Estimated by a model fitted to DFT

HfO2 (Pca21), interstitial Ag in the +2 charge state, polar orthorhombic by estimated r2SCAN → migration energy 1.83 eV